Rough figures, taken from calculations and perturbed at random

Q: What does approximate HSE06 hybrid DFT give for La on Hf's site in monoclinic HfO2 (P21/c) (remark: the host may rearrange around La_Hf(+1); the host may rearrange around La_Hf(+2))?
A: The transition level above valence band (+2/+1) is -0.38 eV.